Machine-learning estimates, not calculations

- LiTaO3, Hf_int in charge state +4, rhombohedral: ML-estimated HSE06 migration energy 3.6 eV